# Estimates from a network trained on simulations for known or invented materials (not first-principles results)

We ran ML-r2SCAN on GaHfLaRu (Pmmm) and found that its maximum Drude plasma frequency is 4.13 eV.
When the (010) surface of Cs2Ag(SCN)3 (P21/c) is calculated with ML-r2SCAN, the mean in-plane tensile surface stress is 0.03 N/m.
We ran ML-r2SCAN on FeIr2Sc3 (P-3m1) and found that its Debye sound velocity v_D is 2.92 km/s.
When F6MgPd (P-31c) (at 300 K) is calculated with ML-r2SCAN, the median v_g of heat-carrying phonons is 2.76 km/s.
When SMoNTe2 (P3m1) is calculated with ML-r2SCAN+rVV10, the interband part of Im ε(ω) at a photon energy of 5 eV is 9.6.
When Pd6ScTi (P4/mmm) is calculated with ML-r2SCAN, the interband part of Im ε(ω) at a photon energy of 3 eV is 22.2.
When Ag2GeInS4 (I-4) is calculated with ML-r2SCAN, the elastic constant C33 is 60 GPa.
When AlCeRh2 (Fm-3m) is calculated with ML-r2SCAN, the Debye temperature (Θ_D) is 216 K.
We ran ML-r2SCAN on BaFeS3 (Cc) (at 300 K) and found that its off-diagonal contribution to lattice thermal conductivity in percent is 15.5.
We ran ML-r2SCAN+U and HSE06 on Cs2F6NaV (C2/m) and found that its maximum IR mode intensity is 574 km/mol.
We ran ML-r2SCAN+rVV10 on a film of hexagonal LaGa2 (10-12) on cubic Y2O3 (110) and found that its d_min (film–substrate) is 2.25 Å.
When Mn4O7 (P-1) is calculated with ML-HSE06, the magnetic moment per atom is 0.247 Bohr magnetons per atom.
When V2NiZn (Pmma) is calculated with ML-r2SCAN, the smallest eigenvalue of the unscreened plasma frequency tensor is 2.88 eV.
We ran ML-r2SCAN on CuNiSi2Y (P4/nmm) and found that its v_t is 3.65 km/s.
When Au2Ta3V (P4/mmm) is calculated with ML-r2SCAN, the lowest plasmon frequency is 15.5 eV.
When IrLa2NiSi4 (Amm2) is calculated with ML-r2SCAN, the maximum Drude plasma frequency is 4.69 eV.